Estimates, from a fitted model

# ML-estimated formation enthalpy [eV/atom]; ML-estimated highest phonon frequency [cm⁻¹]
In₈Ag₂Se₁₃ | -0.57, 232
Al₇Se₁₀ | -1.19, 425
ErOF | -4.23, 525
Zn₂InAgSe₄ | -0.64, 225
Zr₂Mo | -0.10, 222
Y6CrO12 | -3.53, 763
Cu₄Sb | 0.00, 218
ZrBr₄ | -1.58, 287
CaTl₁₁ | -0.08, 121
HfSi₃ | -0.46, 418
SiHg₂W₂O₈ | -2.00, 1079
Sm(HS)₃ | -1.01, 2335
Ga6Cl4O2 | -1.31, 659
Cs2H2SO5 | -1.76, 2407
SrLa₃ | -0.01, 114
Rh2WI6Cl6 | -0.54, 388
Mg₂Mo₅ | 0.08, 347
Li₃MoN₃ | -0.70, 944
La2MgPtO6 (P21/c) | -2.81, 679
Co₂GeS₄ | -0.52, 418
PrBr | -1.58, 136
Ho₀.₀₆Ti₀.₉₄H₂ | -0.50, 1498
Sc₂Ga | -0.60, 265
TaH5 | 0.09, 2135
YBrO | -3.31, 528
Er₃Rb₅ | 0.15, 122
Cs₂Ni₂AgPF₁₂ | -2.58, 773
Fe0.97Sc0.03O1.33 | -1.72, 643
Zr4Ga | -0.34, 216
Ta5Ge3 | -0.40, 294
Sc₅N₃ | -1.69, 532
MgNiCF₅ | -2.47, 1197